Estimated by a model fitted to DFT

Al on Hf's site next to Fe on Hf's site in HfO2 in Pca21 was studied in surrogate HSE06 (remark: shallow levels aren't counted), where its transition level above valence band (-2/-3) equals 3.53 eV.